Estimates, from a fitted model

Columns: ML-estimated formation enthalpy [eV per atom]; ML-estimated bulk modulus [gigapascals]
Pd13Si9 is -0.64 170
SeI4 is 0.03 10
EuFeTeO6 is -2.10 140
CsAuF4 [I4/mcm] is -1.88 18
NaYSi4 is -0.32 65
SiHg2Rh is -0.23 100
TaRh2Si is -0.75 250
Rh3Bi is -0.08 180
SbSeCl is -0.56 26
CeGa13 is -0.21 71
CoBF5 is -2.69 24
PbO4 is -0.45 45
Zn0.82Fe0.18Se is -0.77 59
MnO5W is -2.03 90
Al2Ir3 is -0.71 270
Co2WAl is -0.27 230